Surrogate-model predictions for possibly hypothetical materials.

According to ML-r²SCAN+U+rVV10, the Ge₁₀O₁₁(001) surface (space group No. 5) has an E_vac − E_VBM of 5.52 eV.

According to ML-r²SCAN, the PbBe₂O₄(101) surface (space group No. 40) has an E_vac − E_VBM of 6.90 eV.

At the ML-r²SCAN+rVV10 level, the CsLiAl₂O₄(0001) surface (space group No. 187) shows an E_vac − E_VBM of 2.10 eV.

At the ML-r²SCAN level, the (121) surface of AcScS3 (space group Pnma) shows an E_vac − E_VBM of 6.08 eV.

At the ML-r²SCAN+rVV10 level, the Ca₄MgSe₅(101̄7) surface (space group No. 166) shows an E_vac − E_VBM of 5.06 eV.

According to ML-r²SCAN+D4, the Sc₂CBr₂(0001) surface (space group No. 164) has an E_vac − E_VBM of 5.75 eV.

At the ML-r²SCAN level, the ZnSb₂(210) surface (space group No. 33) shows an E_vac − E_VBM of 4.73 eV.

At the ML-r²SCAN level, the LuRhW₃O₁₂(213̄4) surface (space group No. 148) shows an E_vac − E_VBM of 6.68 eV.

According to ML-r²SCAN, the CsMgBO₃(210) surface (space group No. 198) has an E_vac − E_VBM of 4.02 eV.

According to ML-r²SCAN+rVV10, the CaZrN₂(0001) surface (space group No. 194) has an E_vac − E_VBM of 2.27 eV.

At the ML-r²SCAN+rVV10 level, the TbCuW₂O₈(112̄0) surface (space group No. 160) (remark: 4f levels left out) shows an E_vac − E_VBM of 5.51 eV.

According to ML-r²SCAN, the CaCdHf₂O₆(100) surface (space group No. 26) has an E_vac − E_VBM of 5.80 eV.

According to ML-r²SCAN+rVV10, the Ca₅Y₈Te₆S₁₄(111) surface (space group No. 63) has an E_vac − E_VBM of 4.75 eV.

According to ML-r²SCAN+rVV10, the Y₃AgSnS₇(112̄0) surface (space group No. 173) has an E_vac − E_VBM of 5.15 eV.

At the ML-r²SCAN level, the CaBe₂(PO₄)₂(001) surface (space group No. 15) shows an E_vac − E_VBM of 7.58 eV.

At the ML-r²SCAN+rVV10 level, the (001) surface of Ba7AgSbAs4 (space group Cmm2) shows an E_vac − E_VBM of 2.62 eV.